Values estimated by a neural network for materials that may not exist

ML-r2SCAN with HSE06 band edges predicts that a Eu atom occupying a Ba lattice site (Eu_Ba) in rhombohedral Ba3(PO4)2 (R-3m) (remark: further charges may be stable) has an E(+1/0) - E_VBM of 2.55 eV.
ML-hybrid DFT (HSE06) predicts that a Co atom occupying an As lattice site (Co_As) in orthorhombic Ga2Al2As2O9 (Pbam) (remark: further charges may be stable) has an E(+1/0) - E_VBM of 0.27 eV.
ML-r2SCAN+rVV10 with HSE06 band edges predicts that a F atom occupying a S lattice site (F_S) in hexagonal WSeS (P-6m2) (remark: further charges may be stable) has an E(+1/0) - E_VBM of 0.53 eV.
ML-hybrid DFT (HSE06) predicts that a Br atom occupying a S lattice site (Br_S) in monoclinic CuPt2S4 (P2/m) (remark: further charges may be stable) has an E(+1/0) - E_VBM of 0.86 eV.
ML-hybrid DFT (HSE06) predicts that F on O's site in Mg3ZnO4 (Pm-3m) (remark: further charges may be stable) has an E(+1/0) - E_VBM of 4.15 eV.
ML-DD-RSH-CAM gives B on Sb's site in K6Na3GaSb4 (P63/mmc) (remark: further charges may be stable) an E(+1/0) - E_VBM of 0.81 eV.
ML-DD-RSH-CAM gives interstitial Cd (Cd_i) in triclinic C4H6CdO6 (P-1) (remark: further charges may be stable) an E(+1/0) - E_VBM of 4.67 eV.
ML-r2SCAN with HSE06 band edges predicts that a N atom occupying an O lattice site (N_O) in rhombohedral Sr7Zr(BO3)6 (R-3) (remark: further charges may be stable) has an E(+1/0) - E_VBM of 0.62 eV.
ML-r2SCAN with HSE06 band edges gives a N monovacancy (V_N) in rhombohedral TiTaN3 (R3c) (remark: further charges may be stable) an E(+1/0) - E_VBM of 2.41 eV.
ML-r2SCAN+rVV10 with HSE06 band edges predicts that an O monovacancy (V_O) in triclinic K6Sr2MgSi14O34 (P-1) (remark: further charges may be stable) has an E(+1/0) - E_VBM of 2.93 eV.
ML-hybrid DFT (HSE06) gives a Rh atom occupying a P lattice site (Rh_P) in monoclinic IrP2 (P2_1/c) (remark: further charges may be stable) an E(+1/0) - E_VBM of 0.25 eV.
ML-r2SCAN with HSE06 band edges predicts that a Ti antisite on the Zn site (Ti_Zn) in monoclinic La2ZnTiO6 (P2_1/c) (remark: further charges may be stable) has an E(+1/0) - E_VBM of 3.93 eV.
ML-hybrid DFT (HSE06) predicts that interstitial Y in Y4Al2O9 (P21/c) (remark: further charges may be stable) has an E(+1/0) - E_VBM of 5.40 eV.
ML-r2SCAN with HSE06 band edges predicts that an Al antisite on the Cu site (Al_Cu) in hexagonal CuAlO2 (P6_3/mmc) (remark: further charges may be stable) has an E(+1/0) - E_VBM of 1.81 eV.
ML-r2SCAN+rVV10 with HSE06 band edges gives a B atom occupying a Ge lattice site (B_Ge) in tetragonal Mg2GeSiAs4 (I-4) (remark: further charges may be stable) an E(+1/0) - E_VBM of 0.07 eV.
ML-hybrid DFT (HSE06) gives interstitial Nb (Nb_i) in orthorhombic Nb2Zn3Sb4O18 (Pbcn) (remark: further charges may be stable) an E(+1/0) - E_VBM of 3.45 eV.
ML-hybrid DFT (HSE06) predicts that interstitial Ni (Ni_i) in cubic MgNiF6 (Fm-3m) (remark: further charges may be stable) has an E(+1/0) - E_VBM of 3.22 eV.
ML-hybrid DFT (HSE06) predicts that a Ca atom occupying a Na lattice site (Ca_Na) in tetragonal NaVO2Br2 (P-42m) (remark: further charges may be stable) has an E(+1/0) - E_VBM of 1.75 eV.
ML-r2SCAN with HSE06 band edges predicts that Cu in an interstitial position (Cu_i) in triclinic Sm2W2O9 (P-1) (remark: further charges may be stable; 4f levels left out) has an E(+1/0) - E_VBM of 3.74 eV.
ML-DFT (r2SCAN) predicts that a substitutional S dopant (S_N) in cubic N (Fd-3m) (remark: further charges may be stable) has an E(+1/0) - E_VBM of 3.78 eV.
ML-hybrid DFT (HSE06) predicts that an Al atom occupying a Be lattice site (Al_Be) in tetragonal Cu2BeSnSe4 (I-4) (remark: further charges may be stable) has an E(+1/0) - E_VBM of 1.19 eV.
ML-hybrid DFT (HSE06) gives Nb on Hf's site in Cu2HfTe2Se (C2/m) (remark: further charges may be stable) an E(+1/0) - E_VBM of 0.14 eV.
ML-DD-RSH-CAM gives Sb vacancy in Ba4SbAsO (I4mm) (remark: further charges may be stable) an E(+1/0) - E_VBM of 1.51 eV.
ML-hybrid DFT (HSE06) predicts that interstitial Se (Se_i) in monoclinic SrYBiSe4 (P2/m) (remark: further charges may be stable) has an E(+1/0) - E_VBM of 0.29 eV.
ML-r2SCAN with HSE06 band edges gives H in an interstitial position (H_i) in tetragonal ordered Hg0.5Zn0.5S (P-4m2) (remark: further charges may be stable) an E(+1/0) - E_VBM of 1.53 eV.
ML-hybrid DFT (HSE06) gives a Cl atom occupying an O lattice site (Cl_O) in tetragonal Ra2MgSi2O7 (P-42_1m) (remark: further charges may be stable) an E(+1/0) - E_VBM of 4.97 eV.
ML-hybrid DFT (HSE06) gives a Cl atom occupying an O lattice site (Cl_O) in orthorhombic Ba2HfO4 (Pnma) (remark: further charges may be stable) an E(+1/0) - E_VBM of 4.75 eV.
ML-r2SCAN with HSE06 band edges predicts that a Ra monovacancy (V_Ra) in triclinic Ra5Nb4O15 (P1) (remark: further charges may be stable) has an E(+1/0) - E_VBM of 0.92 eV.
ML-r2SCAN with HSE06 band edges predicts that interstitial O (O_i) in monoclinic C12H16CdN2O8 (C2/m) (remark: further charges may be stable) has an E(+1/0) - E_VBM of 0.79 eV.
ML-hybrid DFT (HSE06) gives an O atom occupying a N lattice site (O_N) in triclinic C28H16Cu2FeN12 (P-1) (remark: further charges may be stable) an E(+1/0) - E_VBM of 1.75 eV.
ML-hybrid DFT (HSE06) predicts that Mn on Sc's site in ScAl7N8 (Cm) (remark: further charges may be stable) has an E(+1/0) - E_VBM of 1.68 eV.
ML-DD-RSH-CAM gives a Nb atom occupying a Ti lattice site (Nb_Ti) in monoclinic SrTiSiO5 (C2/c) (remark: further charges may be stable) an E(+1/0) - E_VBM of 4.56 eV.